ML estimates for real and hypothetical materials.

interface between SrLa and a-HfO2; ML-r2SCAN meta-GGA (remark: a learned potential made the glass; this method failed a lab check); effective work function 3.23 eV
interface between CrSi3 and a-HfSiO4; ML-r2SCAN meta-GGA (remark: a learned potential made the glass; this method failed a lab check); effective work function 4.34 eV
interface between crystalline ReRu and a-HfO2, with 2 interfacial O atoms per nm²; ML-r2SCAN meta-GGA (remark: a learned potential made the glass; this method failed a lab check); effective work function 4.56 eV
interface between largely disordered W3Ba and a-Al2O3, with 4.5 interfacial O atoms per nm²; ML-r2SCAN meta-GGA (remark: a learned potential made the glass; this method failed a lab check); effective work function 3.04 eV